| Compound | Method | Electron barrier [eV] |
|---|---|---|
| Rh (001)/Ga$_{2}$O$_{3}$ (01−12) (corundum structure) interface | ML-r²SCAN+rVV10 with HSE06 band edges | 1.62 |
| Pd(111) on Sc2O3(110) (bixbyite structure) | ML-r²SCAN+rVV10 with HSE06 band edges | 2.98 |
| Ga (010)/Mg-terminated KMgF$_{3}$ (001) (cubic perovskite type) interface | ML-r²SCAN+rVV10 with HSE06 band edges | 5.21 |
| Ta (110)/Li-terminated LiAlO$_{2}$ (101) (γ-LiAlO2 type) interface | ML-r²SCAN+rVV10 with HSE06 band edges | 1.64 |
| Os (0001)/TiO2-terminated SrTiO$_{3}$ (001) (cubic perovskite type) interface | ML-r²SCAN+rVV10 with HSE06 band edges | 0.44 |
| W (110)/SrMoO$_{4}$ (001) (scheelite type) interface | ML-r²SCAN+rVV10 with HSE06 band edges | 0.84 |
| Pt (111)/NaTaO$_{3}$ (010) (orthorhombic perovskite type) interface | ML-r²SCAN+rVV10 with HSE06 band edges | 1.32 |
| Pd (001)/Sr-terminated SrHfO$_{3}$ (010) (orthorhombic perovskite type) interface | ML-r²SCAN+rVV10 with HSE06 band edges | 3.06 |